Machine-learning estimates, not calculations

formula  space group  case  method  remark  result
2H-MoS2  P63/mmc  interstitial nitrogen beside tungsten on the molybdenum site  ML-predicted HSE06  -  binding energy (Fermi level at mid-gap) 0.11 eV
4H-SiC  P63mc  S_C-Cl_i pair  ML-predicted HSE06  shallow levels aren't counted  ε(+3/+1) above the valence band maximum 1.26 eV
diamond-cubic Ge  -  1NN complex of a single C interstitial with the Sn-on-Ge substitution  surrogate HSE06  shallow levels aren't counted  transition level above valence band (0/-1) 0.72 eV
cubic In2O3  -  K on the In site next to a N atom at an interstitial site  surrogate HSE06  -  binding energy at E_F = the conduction band's bottom 0.46 eV